{"formula": "SnGaTi", "sg": "#63", "xc": "ML-DFT-r2SCAN", "interband ε2 (0.5 eV)": 37.8}
{"formula": "VNiRhPd", "sg": "Pmmm", "xc": "ML-DFT-r2SCAN", "interband ε2 (0.5 eV)": 53}
{"formula": "PdTaU2Se4", "sg": "#187", "xc": "ML-DFT-r2SCAN", "interband ε2 (0.5 eV)": 28.8}
{"formula": "PtRhSb", "sg": "#216", "xc": "ML-DFT-r2SCAN", "interband ε2 (0.5 eV)": 44.2}
{"formula": "Zn4Au2Sr3", "sg": "#12", "xc": "ML-DFT-r2SCAN", "interband ε2 (0.5 eV)": 68}
{"formula": "Cu5Si", "sg": "C2/m", "xc": "ML-DFT-r2SCAN", "interband ε2 (0.5 eV)": 61}
{"formula": "Hf9B2N6", "sg": "#62", "xc": "ML-DFT-r2SCAN", "interband ε2 (0.5 eV)": 72}
{"formula": "Pt2NiMo", "sg": "#139", "xc": "ML-DFT-r2SCAN", "interband ε2 (0.5 eV)": 59}
{"formula": "Co4Ni3", "sg": "#148", "xc": "ML-DFT-r2SCAN", "interband ε2 (0.5 eV)": 72}
{"formula": "NiScPt", "sg": "P4/nmm", "xc": "ML-DFT-r2SCAN", "interband ε2 (0.5 eV)": 32.5}
{"formula": "Mg2Au7Y3", "sg": "#65", "xc": "ML-DFT-r2SCAN", "interband ε2 (0.5 eV)": 94}
{"formula": "Co3LaC2Se2", "sg": "#156", "xc": "ML-DFT-r2SCAN", "interband ε2 (0.5 eV)": 24.5}
{"formula": "AgCu4Sc4Mg10Ca6", "sg": "#55", "xc": "ML-DFT-r2SCAN", "interband ε2 (0.5 eV)": 105}
{"formula": "Y3BaSe4", "sg": "#221", "xc": "ML-r²SCAN+rVV10", "interband ε2 (0.5 eV)": 11.9}
{"formula": "Al3IrZr3Si2", "sg": "#189", "xc": "ML-DFT-r2SCAN", "interband ε2 (0.5 eV)": 50}
{"formula": "PtPd3Y4", "sg": "#10", "xc": "ML-DFT-r2SCAN", "interband ε2 (0.5 eV)": 53}
{"formula": "AlCa2LaIn4", "sg": "R-3m", "xc": "ML-DFT-r2SCAN", "interband ε2 (0.5 eV)": 67}
{"formula": "Pt5SiP", "sg": "#123", "xc": "ML-DFT-r2SCAN", "interband ε2 (0.5 eV)": 26.9}
{"formula": "In6Au3Sn2", "sg": "#189", "xc": "ML-DFT-r2SCAN", "interband ε2 (0.5 eV)": 142}
{"formula": "NbH", "sg": "Cccm", "xc": "ML-DFT-r2SCAN", "interband ε2 (0.5 eV)": 34.8}
{"formula": "Ti6V4W5N15", "sg": "P-6m2", "xc": "ML-DFT-r2SCAN", "interband ε2 (0.5 eV)": 35.7}
{"formula": "Y2Rh2Zn", "sg": "Immm", "xc": "ML-DFT-r2SCAN", "interband ε2 (0.5 eV)": 45.2}
{"formula": "Cu4Zn3", "sg": "I4/mmm", "xc": "ML-DFT-r2SCAN", "interband ε2 (0.5 eV)": 35.9}
{"formula": "Ru5Ni5Ga6Zn4", "sg": "#160", "xc": "ML-DFT-r2SCAN", "interband ε2 (0.5 eV)": 57}